## tetragonal Sc2BaO2 (I4/mmm, #139)
ML-r²SCAN+rVV10 results
compression modulus: 42.3 GPa

## cubic tantalum metal (Ta) (Im-3m, #229), isolated Si impurity
ML-r²SCAN results
solution enthalpy referenced to the pure solute element: -0.68 eV

## titanium monoselenide–AlGaN2(0001) interface
ML-r²SCAN with HSE06 band edges results
remark: this method failed a lab check
n-SBH: 0.73 eV

## trigonal TiLiSCl3 (P-3, #147)
ML-r²SCAN results
average electron effective mass: 4.0 m_e

## orthorhombic PtZn3Mn2Ru2 (Pmm2, #25)
ML-r²SCAN results
shear modulus: 72 GPa

## melt-quenched amorphous Ge28S68Te4
ML-r²SCAN+D3 results
remark: a learned potential made the glass
predicted E_gap (excl. tail states): 2.25 eV

## monoclinic Zn3CaO4 (Cm, #8), Ca-site La, in the growth environment that most promotes this defect
ML-r²SCAN with HSE06 band edges results
remark: further charges may be stable
formation energy with the Fermi level at midgap: -0.69 eV

## melt-quenched amorphous SiYOxNy (Si:Y = 81:19, O:N = 69:31)
ML-r²SCAN+rVV10 results
remark: a learned potential made the glass
tensile modulus: 116 GPa

## orthorhombic IrRh2V3 (Cmmm, #65)
ML-r²SCAN results
ΔEf: -0.47 eV/atom

## AuPb2–3C-SiC(110) interface
ML-r²SCAN with HSE06 band edges results
remark: this method failed a lab check
n-SBH: 0.59 eV

## orthorhombic MnZrB2O6 (Pca2_1, #29)
ML-r²SCAN+U results
predicted energy band gap: 3.66 eV

## triclinic FeBaS2F (P-1, #2)
ML-r²SCAN+rVV10 results
shear modulus: 22.8 GPa

## triclinic C30H24CoRu8O10 (P-1, #2)
ML-r²SCAN+rVV10 results
compression modulus: 25.5 GPa

## orthorhombic Ni2BaS3 (Cmcm, #63)
ML-r²SCAN and r²SCAN+rVV10 results
static dielectric constant κ: 15.5

## rhombohedral Ag3K3Sb2 (R-3m, #166), K on the Ag site, in the growth environment that most promotes this defect
ML-r²SCAN+rVV10 with HSE06 band edges results
remark: further charges may be stable
formation energy with the Fermi level at midgap: 1.29 eV

## tetragonal Bi4La2O8Se (P4/mmm, #123)
ML-r²SCAN+rVV10 results
shear modulus: 31.8 GPa

## monoclinic Cd7Tl5RbTe8Se3 (C2, #5)
ML-r²SCAN+rVV10 results
ΔEf: -0.51 eV/atom

## triclinic C8H12Br4N4S2Zn (P-1, #2)
ML-r²SCAN+rVV10 results
hole eff. mass: 6.4 m_e

## cubic indium sesquioxide (In2O3) (Ia-3, #206), O-site Bi
ML-r²SCAN with HSE06 band edges results
remark: further charges may be stable
charge-state transition level (-/0) referenced to the VBM: 2.60 eV

## CaInF5 (C2/c), Dy on Ca's site, in the growth that favours it most
ML-r²SCAN with HSE06 band edges results
remark: further charges may be stable
formation energy with the Fermi level at midgap: -1.04 eV

## tetragonal SnGa4Sr4O12(110) surface (P-42_1c, #114), from the bulk band edges
ML-HSE06 results
ionisation energy: 6.57 eV

## orthorhombic GaMg2SbN4 (Pmn2_1, #31), N-site C
ML-DD-RSH-CAM results
remark: further charges may be stable
charge-state transition level (-/0) referenced to the VBM: 2.33 eV

## AlGa3Co2N6 (I-42m)
ML-r²SCAN results
ρ(300 K): 29.3 μΩ-cm

## amorphous Zr0.4Ti0.6O2/gallium arsenide stack
ML-r²SCAN with hybrid band edges results
remark: a learned potential made the glass; this method failed a lab check
electron injection barrier: 0.82 eV